Calculated results with some random noise added

compound; space group; system; theory; remark; (3+/4+) charge transition level above the VBM [eV]
monoclinic HfO2; P21/c; interstitial H next to interstitial N; approximate hybrid DFT (HSE06); H_i–N_i can rearrange into a lower defect; 0.56